According to ML-r²SCAN+rVV10 with HSE06 band edges, Pt_Te in Ag2SnTeS2 in Imm2 (in the growth that favours it most) (remark: further charges may be stable) has a defect formation energy of the 0 charge state for EF at the valence band edge of 1.81 eV. According to ML-r²SCAN with HSE06 band edges, Al_Ti in TiSnO4 in Cm (in the growth that favours it most) (remark: further charges may be stable) has a defect formation energy of the 0 charge state for EF at the valence band edge of 1.43 eV. At the ML-r²SCAN+rVV10 with HSE06 band edges level, Zn_Li in K2LiInAs2 in Cmce (in the growth that favours it most) (remark: further charges may be stable) shows a defect formation energy of the 0 charge state for EF at the valence band edge of 0.89 eV. At the ML-r²SCAN with HSE06 band edges level, S_O in C11H17NO2 in P21 (in the growth that favours it most) (remark: further charges may be stable) shows a defect formation energy of the 0 charge state for EF at the valence band edge of 0.77 eV. At the ML-r²SCAN+rVV10 with HSE06 band edges level, As on C's site in Sc2CF2 in P-3m1 (in the growth that favours it most) (remark: further charges may be stable) shows a defect formation energy of the 0 charge state for EF at the valence band edge of 2.13 eV. At the ML-r²SCAN with HSE06 band edges level, Fe_Mg in Mg6SeS5 in C2/m (in the growth that favours it most) (remark: further charges may be stable) shows a defect formation energy of the 0 charge state for EF at the valence band edge of 0.48 eV. According to ML-r²SCAN+rVV10 with HSE06 band edges, Si on Se's site in Sr2SiSe4 in P21/m (in the growth that favours it most) (remark: further charges may be stable) has a defect formation energy of the 0 charge state for EF at the valence band edge of 2.94 eV. At the ML-r²SCAN with HSE06 band edges level, Sc_Ba in BaAgScS3 in P21/m (in the growth that favours it most) (remark: further charges may be stable) shows a defect formation energy of the 0 charge state for EF at the valence band edge of 2.69 eV. At the ML-r²SCAN with HSE06 band edges level, V_Pt in Pt3ZrO8 in P1 (in the growth that favours it most) (remark: further charges may be stable) shows a defect formation energy of the 0 charge state for EF at the valence band edge of 5.77 eV. According to ML-r²SCAN with HSE06 band edges, N_i in Hf2N2Se in P-3m1 (in the growth that favours it most) (remark: further charges may be stable) has a defect formation energy of the 0 charge state for EF at the valence band edge of 4.33 eV. According to ML-r²SCAN with HSE06 band edges, Na on B's site in Mg2CaBN3 in P4/mmm (in the growth that favours it most) (remark: further charges may be stable) has a defect formation energy of the 0 charge state for EF at the valence band edge of 3.14 eV. According to ML-r²SCAN+rVV10 with HSE06 band edges, Ag_Cd in Ag2CdGeTe4 in I-42m (in the growth that favours it most) (remark: further charges may be stable) has a defect formation energy of the 0 charge state for EF at the valence band edge of 0.36 eV. According to ML-r²SCAN with HSE06 band edges, In_Cu in ZrIn2Cu3BiSeS7 in C2 (in the growth that favours it most) (remark: further charges may be stable) has a defect formation energy of the 0 charge state for EF at the valence band edge of 1.60 eV. According to ML-r²SCAN with HSE06 band edges, K on Ba's site in Ba2Sn3O8 in C2/m (in the growth that favours it most) (remark: further charges may be stable) has a defect formation energy of the 0 charge state for EF at the valence band edge of 1.45 eV. At the ML-r²SCAN with HSE06 band edges level, V_O in CaEr2Cd3Si2O11 in Cmcm (in the growth that favours it most) (remark: further charges may be stable) shows a defect formation energy of the 0 charge state for EF at the valence band edge of 2.33 eV. According to ML-r²SCAN with HSE06 band edges, V_Ti in Ti6Al4Si3B8O36 in P-1 (in the growth that favours it most) (remark: further charges may be stable) has a defect formation energy of the 0 charge state for EF at the valence band edge of 7.50 eV. According to ML-r²SCAN with HSE06 band edges, Lu on Se's site in Lu2MnO2Se2 in P-4m2 (in the growth that favours it most) (remark: further charges may be stable) has a defect formation energy of the 0 charge state for EF at the valence band edge of 4.92 eV. According to ML-r²SCAN with HSE06 band edges, Ba_K in lisitsynite (KSi2BO6) (in the growth that favours it most) (remark: further charges may be stable) has a defect formation energy of the 0 charge state for EF at the valence band edge of 2.89 eV. At the ML-r²SCAN with HSE06 band edges level, N_O in LiCuO in I4/mmm (in the growth that favours it most) (remark: further charges may be stable) shows a defect formation energy of the 0 charge state for EF at the valence band edge of 3.29 eV. According to ML-r²SCAN+rVV10 with HSE06 band edges, Cd vacancy in Ag2CdSnTeSe3 in C2/c (in the growth that favours it most) (remark: further charges may be stable) has a defect formation energy of the 0 charge state for EF at the valence band edge of 1.42 eV. According to ML-r²SCAN+rVV10 with HSE06 band edges, N_Al in Sr3AlN3 in Cmce (in the growth that favours it most) (remark: further charges may be stable) has a defect formation energy of the 0 charge state for EF at the valence band edge of 3.95 eV. According to ML-r²SCAN with HSE06 band edges, Ga_i in CaGa2S4 in P21/c (in the growth that favours it most) (remark: further charges may be stable) has a defect formation energy of the 0 charge state for EF at the valence band edge of 2.89 eV. At the ML-r²SCAN with HSE06 band edges level, N_Al in YAl7N8 in Cm (in the growth that favours it most) (remark: further charges may be stable) shows a defect formation energy of the 0 charge state for EF at the valence band edge of 7.12 eV. At the ML-r²SCAN+rVV10 with HSE06 band edges level, H_i in K2SeBr6 in P4/mnc (in the growth that favours it most) (remark: further charges may be stable) shows a defect formation energy of the 0 charge state for EF at the valence band edge of 1.33 eV.